Crystal  Symmetry  Case  Method  Remark  Result
CrSiSe3  R-3, No. 148  (10-14)-oriented surface, from the bulk band edges  ML-r²SCAN+rVV10  -  IP 5.85 eV
O in Ti at 600 K  -  -  ML-r2SCAN meta-GGA  -  free energy of solute segregation to grain boundaries -0.09 eV
TlGdSiSe4  C2, No. 5  -  ML-HSE06 hybrid DFT  -  predicted band gap 2.63 eV
Hf2B3  Cmcm, No. 63  -  ML-DFT (PBEsol)  -  electrical resistivity at 300 K 13.4 uOhm cm
Gd5Si3 on ZnO(10-10)  -  -  ML-r²SCAN with HSE06 band edges  this method failed a lab check; 4f levels left out  Φ_Bn -0.30 eV
amorphous (ZrO2)0.547(TiO2)0.4(La2O3)0.053  -  -  ML-r²SCAN+rVV10  a learned potential made the glass  energy of formation ΔE_f -3.56 eV per atom
Ti4TaSn4  C2/m, No. 12  -  ML-r2SCAN meta-GGA  -  shear modulus G 61 GPa
GeBF5  C2/c, No. 15  -  ML-r²SCAN+U and HSE06  -  electronic contribution to the dielectric constant 2.15
ZnTe(111)B deposited on MnPS3(001)  -  -  ML-r²SCAN+rVV10 with HSE06 band edges  -  VBO (ZnTe − MnPS3) 2.20 eV
Ti3Sb/In2AsP(001) interface  -  -  ML-r2SCAN meta-GGA  -  interface energy per unit area -0.43 J/m^2
Mn3Ga  P6_3/mmc, No. 194  (10-10)-oriented surface  ML-r2SCAN meta-GGA  -  workfunction 4.45 eV
K2NaAlAs2  Ibam, No. 72  -  ML-r2SCAN meta-GGA  -  predicted band gap 1.77 eV